Estimates for ideal, clean interfaces

When Zr₂Si(001) grown on LuPd(100) is calculated with estimated r2SCAN+rVV10, the work of separation is 3.58 J/m². When TaO₂(100) grown on NdGaO₃(110) is calculated with estimated r2SCAN+rVV10 (remark: this method failed a lab check: work of separation), the work of separation is 1.69 J/m². We ran estimated r2SCAN+rVV10 on Yb(100) grown on Zr₃Ge(100) and found that its work of separation is 2.02 J/m². When MgTa₂O₆(100) grown on RbLaSe₂(101̄4) is calculated with estimated r2SCAN+rVV10, the work of separation is 0.75 J/m². We ran estimated r2SCAN+rVV10 on I4/m Hf5Te4(100) on Fm-3m Ni(110) and found that its work of separation is 2.96 J/m². When I-42d MgGeP2(100) on Imma Zn2SnO4(011) [spinel (111)] is calculated with estimated r2SCAN+rVV10, the work of separation is 2.58 J/m². We ran estimated r2SCAN+rVV10 on ScPt(111) grown on OsAl₂(101) (remark: this method failed a lab check: work of separation) and found that its work of separation is 3.58 J/m². We ran estimated r2SCAN+rVV10 on Sm₂O₂S(0001) grown on LuN(100) and found that its work of separation is 1.27 J/m². When Sc(0001) on LaAlO3(10−10) (rhombohedral perovskite structure) is calculated with estimated r2SCAN+rVV10 (remark: this method failed a lab check: a work of adhesion's change between two substrates), the work of separation is 2.59 J/m². When KNiF₃(100) grown on Ba₂MgWO₆(100) is calculated with estimated r2SCAN+rVV10, the work of separation is 2.14 J/m². When BaNb₄O₆(100) grown on SrSnO₃(010) is calculated with estimated r2SCAN+rVV10 (remark: this method failed a lab check: work of separation), the work of separation is 2.74 J/m². When Ti(101̄0) grown on AgGaS₂(101) is calculated with estimated r2SCAN+rVV10 (remark: this method failed a lab check: work of separation), the work of separation is 3.38 J/m². When SrGa₄(103) grown on Pd₇Se₄(010) is calculated with estimated r2SCAN+rVV10, the work of separation is 2.42 J/m². When K₃Bi(0001) grown on LaAsTe(100) is calculated with estimated r2SCAN+rVV10, the work of separation is 1.09 J/m². We ran estimated r2SCAN+rVV10 on Fd-3m ZrW2(100) on P63mc ZnO(10-10) (remark: this method failed a lab check: work of separation) and found that its work of separation is 2.94 J/m². We ran estimated r2SCAN+rVV10 on P2/c YTaO4(010) on Cm B4C(010) and found that its work of separation is 1.73 J/m². We ran estimated r2SCAN+rVV10 on ScGe(111) grown on Ir₂P(110) and found that its work of separation is 3.01 J/m². When TiAl(101) bonded to MgF₂(110) is calculated with estimated r2SCAN+rVV10 (remark: this method failed a lab check: a work of adhesion's change between two substrates), the work of separation is 0.68 J/m². When PtAl(100) grown on RuGe(100) is calculated with estimated r2SCAN+rVV10 (remark: this method failed a lab check: work of separation), the work of separation is 3.59 J/m². We ran estimated r2SCAN+rVV10 on Pm-3m SrHg(100) on Pm-3n W(100) and found that its work of separation is 2.54 J/m². We ran estimated r2SCAN+rVV10 on VN(100) grown on CsAu(100) (remark: this method failed a lab check: work of separation) and found that its work of separation is 0.68 J/m². When Fm-3m SrCl2(111) on F-43m HoNiSb(110) is calculated with estimated r2SCAN+rVV10, the work of separation is 0.6 J/m². When Ag(001) on NiSi(011) (MnP structure) is calculated with estimated r2SCAN+rVV10 (remark: this method has passed no lab check, and failed one on pairs that react), the work of separation is 2.21 J/m². When cubic TaN(100) grown on ErSb(100) is calculated with estimated r2SCAN+rVV10, the work of separation is 1.59 J/m². We ran estimated r2SCAN+rVV10 on P6/mmm YCu5(10-10) on Pm-3m TaIr3(111) and found that its work of separation is 3.91 J/m². We ran estimated r2SCAN+rVV10 on LuPd(110) grown on NbAs₂(001) and found that its work of separation is 3.28 J/m². When CoSn(101̄0) grown on 4H SiC(112̄0) is calculated with estimated r2SCAN+rVV10 (remark: this method failed a lab check: work of separation), the work of separation is 2.69 J/m². When PtGe(011) grown on ZnAs(001) is calculated with estimated r2SCAN+rVV10 (remark: this method failed a lab check: work of separation), the work of separation is 1.33 J/m². We ran estimated r2SCAN+rVV10 on KBr(110) grown on CdZnTe₂(100) [zincblende (110)] and found that its work of separation is 0.49 J/m². When Fd-3m MgAl2O4(111) on P-1 CaGe2O5(100) is calculated with estimated r2SCAN+rVV10, the work of separation is 2 J/m². When Ni₃P(100) grown on IrO₂(110) is calculated with estimated r2SCAN+rVV10, the work of separation is 2.53 J/m². When Mo(110) bonded to ZrSi(210) is calculated with estimated r2SCAN+rVV10 (remark: this method has passed no lab check, and failed one on pairs that react), the work of separation is 4.3 J/m².